All values below are estimates from a machine-learned model of what the named method would give, not calculations or measurements. Some random noise has been added.

With the ML-HSE06 hybrid DFT functional, the interstitial detachment energy (cost of moving the added interstitial far from the cluster, all species neutral) for the oxygen interstitial bound to a vacancy with one S on neighbouring lattice sites in diamond cubic Si (Fd-3m) works out to about 2.4 eV.
Method: ML-HSE06 hybrid DFT; property: binding energy for neutral pair from neutral constituents (> 0 is attractive); structure: the Bi_{Ge}–Ga_{Si} center in zinc-blende Si0.5Ge0.5 (alloy with ordered site occupancy); value: 1.47 eV.
Modelling a complex of F at an interstitial site and Pt at an interstitial site in diamond-cubic germanium with ML-HSE06 hybrid DFT, one finds that the E_bind (positive means attraction) for neutral pair from neutral constituents is 1.3 eV.
As for the (S(Ge)–W(i)) defect complex in zinc-blende SiGe (atomically ordered alloy), the binding energy of the complex (energy released on pairing) for neutral pair from neutral constituents with ML-HSE06 hybrid DFT comes out at 1.38 eV.
